ML estimates for known or invented materials (not calculations)

Q: What does ML-r²SCAN + spin-orbit coupling give for SrPt2S4 (P21/m)?
A: The spin-splitting coefficient α for conduction electrons is 0.0000 eV Å.

Task: estimate the ML-r²SCAN+rVV10 result for Cs4TeO (P4/mmm).
Answer: energy difference between the first and second conduction bands 0.56 eV